A fitted model's guesses (not calculations)

ML-HSE06 run on AcCu2Na3O12Si2 (Pn-3) finished: energy of formation = -1.77 eV/atom
ML-r2SCAN with hybrid band edges run on amorphous Ta0.7Sm0.3O2.2 on 4H-SiC (remark: a learned potential made the glass; this method failed a lab check; 4f levels left out) finished: electron barrier = 0.33 eV
ML-r²SCAN run on La2O11Si4 (P31c) finished: energy of formation = -3.27 eV/atom
ML-r2SCAN with HSE06 band edges run on Hf3O8Si (I-42m), O-site F (remark: further charges may be stable) finished: transition level above valence band (0/-1) = 5.76 eV
ML-r²SCAN run on RbNaLiCd2F7 (P21), (011) surface finished: surface energy = 0.45 J/m2
ML-r2SCAN+rVV10 run on C4H6Cl4Cu4N4 (P21/c) finished: bulk modulus = 29.7 GPa
ML-r²SCAN run on Gd8Lu4C9 (gadolinium lutetium carbide) (P63/mmc) finished: phonon-limited resistivity at 300 K = 130 μΩ cm
ML-r²SCAN run on a-SiO2/a-HfO2 heterostructure with a ternary oxide interlayer of 75 cation% U and 25 cation% Gd (remark: a learned potential made the glass; this method failed a lab check; the HfO2 is largely crystalline) finished: threshold shift = -0.213 V
ML-r²SCAN run on Zr-Be-Al compound Zr2BeAl3 (R-3m), (02-21) facet finished: work function = 3.95 eV
ML-r²SCAN run on Ni-Rh-Co-Pt compound NiRhCoPt (Pmmm) finished: plasma frequency = 6.17 eV
ML-r2SCAN+D3 run on amorphous Si0.13As0.11Te0.16S0.6 (remark: a learned potential made the glass) finished: formation energy = -0.22 eV/atom
an ML model of a dielectric-dependent hybrid with spin–orbit coupling run on β-Al0.25In0.25Ga1.5O3–β-(AlxGa1−x)2O3 (x = 0.375) heterointerface, coherently strained to (010)-oriented β-Al0.5Ga1.5O3 (remark: this method failed a lab check) finished: electron barrier from the first layer into the second = 0.84 eV
ML-r²SCAN run on MgPSbSi (I212121), at 300 K finished: isotopically pure lattice thermal conductivity = 10.3 W/(m K)
ML-r2SCAN with HSE06's shift run on amorphous La49Si37B14 oxide (remark: a learned potential made the glass; this method failed a lab check) finished: estimated Tauc gap = 6.18 eV
ML-r²SCAN run on Y3Mg7In2Ag2Rh2 (P4/mmm) finished: plasma frequency = 4.13 eV
ML-HSE06 run on Mo-Sn compound MoSn3 (Fm-3m) finished: estimated band gap = 0.00 eV